crystal; method; remark; valence band lineup (film measured from the substrate) [eV]
I41/amd TiO2(101) on R-3m Bi2Te2Se(0001); ML-r2SCAN+rVV10 with HSE06 band edges; -; -3.02
orthorhombic SiSe₂(010)/tetragonal AlInAs₂(112) [zincblende (110)]; ML-r2SCAN+rVV10 with HSE06 band edges; -; -1.12
orthorhombic LaYO₃(110)/tetragonal Li₂CN₂(101); ML-r2SCAN+rVV10 with HSE06 band edges; -; -0.52
cubic BeS(110)/tetragonal Ba₂ZrO₄(110), coincidence cell 3; ML-r2SCAN+rVV10 with HSE06 band edges; -; 0.91
orthorhombic MgB₇(011)/cubic PbSe(110); ML-r2SCAN+rVV10 with HSE06 band edges; -; -0.26
P21/m HfS3(001) on Fm-3m BaO(100); ML-r2SCAN+rVV10 with HSE06 band edges; -; -1.00
cubic K₂SiF₆(110)/orthorhombic CaSnO₃(001); ML-r2SCAN+rVV10 with HSE06 band edges; -; -3.60
tetragonal SrWO₄(101)/tetragonal BaTiO₃(110); ML-r2SCAN+rVV10 with HSE06 band edges; -; -1.20
hexagonal PrBr₃(10-10)/hexagonal MoTe₂(0001); ML-r2SCAN+rVV10 with HSE06 band edges; 4f levels left out; -2.68
tetragonal Si₃Ge(112) [diamond structure (110)]/cubic Si(100), coincidence cell 2; ML-r2SCAN+rVV10 with HSE06 band edges; -; 0.17
cubic CdTe(110)/hexagonal CdSe(11-20); ML-r2SCAN+rVV10 with HSE06 band edges; -; 0.55
cubic BaF₂(110)/M-LiTa₃O₈(110); ML-r2SCAN+rVV10 with HSE06 band edges; -; -1.20